# A fitted model's guesses for possibly hypothetical materials (not simulated directly)

With ML-r²SCAN, we obtain for amorphous Si0.74Sc0.15Y0.11O1.48N0.26 (remark: a learned potential made the glass) a formation energy E_f of -2.79 eV atom⁻¹. With ML-r²SCAN, we obtain for CsTeOF5 (space group P1) a high-frequency dielectric constant of 2.08. Calculations on Ba2YS3 (space group P-3m1) with ML-r2SCAN+rVV10 yield an incompressibility of 61 GPa. With an ML model of the study of a defect (r2SCAN, against HSE06's band edges), we obtain for interstitial Br in K4MgNb2W2S17O (space group I-4) (remark: further charges may be stable) a ΔE_f of the defect at midgap under optimal growth conditions for its formation of 1.26 eV.